Predictions of a model fitted to DFT for materials that may not exist (not simulated directly).

Crystal; Space group; Case; Functional; Remark; Result
Ti6Al12Bi2C17(1 3 0) surface; I4; -; ML-DFT (r2SCAN); -; surface energy γ 1.31 J m-2
TaPdZn2; P4/mmm; -; ML-DFT (r2SCAN); -; predicted E_g 0.00 eV
Ca2AgGe; P4/mmm; -; ML-DFT (r2SCAN); without LO-TO splitting; ω_max(Γ) 196 cm⁻¹
Hf5CP4; R-3m; (10-17) surface; ML-DFT (r2SCAN); -; surface energy γ 1.51 J m-2
Rb5SnP3; C2/m; -; ML-DFT (r2SCAN); -; Tr(κ_L)/3 of the isotopically pure material at room temperature (BTE, r2SCAN functional) 0.42 W m-1 K-1
MgBe3Te4; Pmc21; Sb_Te; ML-r²SCAN+rVV10 with HSE06 band edges; further charges may be stable; ε(0/+) − E_v 0.24 eV
Cu(111) on LaPO4(010) (monazite structure); -; -; ML-r²SCAN+rVV10; this method failed a lab check; work of separation 0.58 J m-2
D019 Ti3Al(0001)/tetragonal SnO2(100); -; -; ML-r²SCAN+rVV10; this method failed a lab check; work of separation 5.27 J m-2
La5Al4; P1; -; ML-DFT (r2SCAN); -; bulk modulus K 43.1 GPa
tetragonal InGaAs2(112) [zincblende (110)]/rhombohedral KHoS2(10-14) junction; -; -; ML-r²SCAN+rVV10 with HSE06 band edges; 4f levels left out; E_v(InGaAs2) - E_v(KHoS2) 1.53 eV
BaMn2Si2O7; C2/c; -; ML-r²SCAN+U; -; bulk modulus K 80 GPa
bismuth monotelluride(0001) surface; R-3m; -; an ML model of the study of adsorption in HSE06+D4 (starting from r²SCAN's structures); -; ΔE_ads of F (HSE06-D4) 1.02 eV